formula	space group	system	method	result
La4Ir2Zn	Cmcm	-	ML-r2SCAN meta-GGA	formation energy with SOC -0.58 eV atom⁻¹
NaScNi2Ge2	P-3m1	-	ML-r2SCAN meta-GGA	speed of longitudinal sound waves 4.89 km s⁻¹
Ra3Sr3Ca2I8F8	I4/mmm	-	ML-r2SCAN shifted to the HSE06 gap	reciprocal dispersive power 31.3
ordered HfTe0.5S1.5	P-3m1	300 K	ML-r2SCAN+rVV10	ρc_v 1.54 MJ/(m³ K)
Mg4P2O	Cmce	-	ML-r2SCAN+rVV10	estimated slope of the minimum direct gap vs. ln(V/V0) -0.80 eV
IrRh(CN)6	Fm-3m	300 K	ML-r2SCAN meta-GGA	τ_median of heat-conducting phonons 5.5 ps
SeOCl2	Pca21	-	ML-r2SCAN+rVV10	effective mass of electrons along the crystallographic c axis 2.15 m_0
hexagonal InGaO3(10-10) grown on trirutile MgTa2O6(100)	-	-	ML-r2SCAN+rVV10 with HSE06 band edges	conduction-band offset (film minus the substrate) -0.79 eV